Estimated by a model fitted to DFT

* body-centered cubic Mo(110)/trigonal Ni2In3(0001) interface: ML-estimated r2SCAN+rVV10 work of separation 3.09 J/m²
* P63/mmc V2GaC(10-10) on I41/amd ZrSiO4(100): ML-estimated r2SCAN+rVV10 (remark: this method failed a lab check: work of separation) work of separation 0.68 J/m²
* cubic TaC(100)/hexagonal LaCu2(10-10) interface: ML-estimated r2SCAN+rVV10 work of separation 2.27 J/m²
* P63/mmc NiSb(10-10) on P63/mmc Mg(0001): ML-estimated r2SCAN+rVV10 work of separation 1.36 J/m²
* P63/mcm Zr5Ge3(10-10) on P21/m ZrTe3(10-1): ML-estimated r2SCAN+rVV10 work of separation 2.54 J/m²
* Pm-3m HoTl(110) on Fd-3m LuIr2(111): ML-estimated r2SCAN+rVV10 work of separation 3.47 J/m²
* P63/mmc PtSb(10-10) on I4/mmm In(101): ML-estimated r2SCAN+rVV10 work of separation 1.29 J/m²
* R-3c Al6Ge5(10-11) on Pna21 ZnGeN2(010): ML-estimated r2SCAN+rVV10 work of separation 2.54 J/m²